Estimates from a network trained on simulations for known or invented materials.

Calculations on a film of C(111) [Fd-3m] on ScN(100) [Fm-3m], coincidence cell 2 with ML-r2SCAN+rVV10 (remark: this method failed a lab check) yield a work of separation of 2.55 J/m².
With ML-r2SCAN+rVV10, we obtain for the (110) surface of Be4O3Se in Pmn21, orthorhombic a surface energy of 0.94 J/m².